{"formula": "Co5Mg4Sb4", "sg": "No. 160", "xc": "ML-DFT (r2SCAN)", "Poisson coefficient": 0.225}
{"formula": "As2H2MnO7", "sg": "No. 15", "xc": "ML-r2SCAN+U", "Poisson coefficient": 0.281}
{"formula": "Ca3Ge3NiSi2", "sg": "No. 216", "xc": "ML-DFT (r2SCAN)", "Poisson coefficient": 0.277}
{"formula": "CoMo2V8", "sg": "No. 12", "xc": "ML-DFT (r2SCAN)", "Poisson coefficient": 0.350}
{"formula": "La2Ni16P10Th3", "sg": "No. 187", "xc": "ML-DFT (r2SCAN)", "Poisson coefficient": 0.325}
{"formula": "Cu5Ga9Si4Zn12", "sg": "No. 123", "xc": "ML-DFT (r2SCAN)", "Poisson coefficient": 0.352}
{"formula": "B6F13H5Li10S3", "sg": "No. 2", "xc": "ML-r2SCAN+rVV10", "Poisson coefficient": 0.292}
{"formula": "Br5Hg6Se4Tl", "sg": "No. 87", "xc": "ML-r2SCAN+rVV10", "Poisson coefficient": 0.372}
{"formula": "SrPd4In3", "sg": "I4/mmm", "xc": "ML-DFT (r2SCAN)", "Poisson coefficient": 0.370}
{"formula": "Ag3La4Pd", "sg": "No. 123", "xc": "ML-DFT (r2SCAN)", "Poisson coefficient": 0.375}
{"formula": "Y6In2Se", "sg": "Fm-3m", "xc": "ML-DFT (r2SCAN)", "Poisson coefficient": 0.278}
{"formula": "Al8GdMn4", "sg": "No. 139", "xc": "ML-DFT (r2SCAN)", "Poisson coefficient": 0.166}
{"formula": "La2CuSn2", "sg": "C2/m", "xc": "ML-DFT (r2SCAN)", "Poisson coefficient": 0.255}
{"formula": "Mn3InGa", "sg": "Pm-3m", "xc": "ML-DFT (r2SCAN)", "Poisson coefficient": 0.225}
{"formula": "AgAuHf7In8Zn7", "sg": "No. 187", "xc": "ML-DFT (r2SCAN)", "Poisson coefficient": 0.298}
{"formula": "MnNb6Ni4Pt4W10", "sg": "No. 25", "xc": "ML-DFT (r2SCAN)", "Poisson coefficient": 0.304}